Rough figures, taken from calculations and perturbed at random

Crystal, Case, Theory, Remark, Result
monoclinic HfO2, In_Hf substitutional defect directly beside the La-on-Hf substitution, approximate HSE06, the host may rearrange around In_Hf–La_Hf(0), binding energy (positive if they attract) (In_Hf(0) + La_Hf(0) → In_Hf–La_Hf(0)) 1.44 eV
4H-SiC, first-neighbour pair formed by a vacancy left by a missing C atom and Cl substituting for C, approximate HSE06, Cl_C–v_C(0) has rearranged away from the named sites, fixed-charge binding energy for Cl_C(0) + v_C(0) → Cl_C–v_C(0) 2.75 eV